Predictions of a model fitted to DFT for materials that may not exist (not calculations):

When a-Ge₀.₅₇Sc₀.₁₉Al₀.₁₃La₀.₁₁O₁.₀₇N₀.₄₈ is calculated with an ML model of a learned potential, the density is 4.30 g/cm3.

We ran an ML model of a learned potential on a-SiO₂–Y₂O₃–Ta₂O₅ (71.8 mol% SiO₂, 15.4 mol% Y₂O₃, 12.8 mol% Ta₂O₅) and found that its density is 4.05 g/cm3.

We ran an ML model of a learned potential on a-Al₂O₃–SiO₂–Ta₂O₅ (30.4 mol% Al₂O₃, 51.9 mol% SiO₂, 17.8 mol% Ta₂O₅) and found that its density is 3.75 g/cm3.

When amorphous As20Sb9Se58Te13 is calculated with an ML model of a learned potential, the density is 4.70 g/cm3.

When a-Ga₆₇Te₃₃ (at.%) is calculated with an ML model of a learned potential, the density is 5.05 g/cm3.

We ran an ML model of a learned potential on a-SiO₂–Y₂O₃–La₂O₃–Ta₂O₅ (48.5 mol% SiO₂, 23.5 mol% Y₂O₃, 15.2 mol% La₂O₃, 12.9 mol% Ta₂O₅) and found that its density is 5.20 g/cm3.

When amorphous As23Ge9Te64Se4 is calculated with an ML model of a learned potential, the density is 5.32 g/cm3.

We ran an ML model of a learned potential on amorphous Ge28Sb17Si10S45 and found that its density is 3.52 g/cm3.

We ran an ML model of a learned potential on a-Si₀.₆La₀.₃₆Sr₀.₀₄O₁.₅₇N₀.₁₄ and found that its density is 4.09 g/cm3.

We ran an ML model of a learned potential on a-SiO₂–Al₂O₃ (91.3 mol% SiO₂, 8.7 mol% Al₂O₃) and found that its density is 2.24 g/cm3.

When a-Ge₃₈Si₁₅S₄₇ (at.%) is calculated with an ML model of a learned potential, the density is 2.91 g/cm3.

We ran an ML model of a learned potential on a-Sc₂O₃–Y₂O₃–Ga₂O₃–TiO₂ (48.5 mol% Sc₂O₃, 25.2 mol% Y₂O₃, 20.4 mol% Ga₂O₃, 5.8 mol% TiO₂) and found that its density is 4.32 g/cm3.